Estimated by a model fitted to DFT

formula  functional  remark  interfacial work of separation [J m⁻²]
SrSn(001)/BeF2(10-11)  ML-r2SCAN+rVV10  this method failed a lab check: work of separation  0.7
Ba(110) on Co-ended CoSi(111)  ML-r2SCAN+rVV10  this method has passed no lab check, and failed one on pairs that react  2.2
Sn(100) on Ta-ended tungsten carbide-type TaN(10−12)  ML-r2SCAN+rVV10  this method has passed no lab check, and failed one on pairs that react  3
PdCu3(110)/rhombohedral LaAlO3(10-11)  ML-r2SCAN+rVV10  this method failed a lab check: work of separation  1.1
Cmcm ScGe(001) on P63mc GaN(10-10)  ML-r2SCAN+rVV10  this method failed a lab check: work of separation  2.1
Pm-3m TiRu(100) on I41md NbAs(001)  ML-r2SCAN+rVV10  -  4.5
Pnma Sr2Si(001) on P-3m1 La2O2S(01-11)  ML-r2SCAN+rVV10  -  0.7
Au(100)/ZrC(100)  ML-r2SCAN+rVV10  -  2.5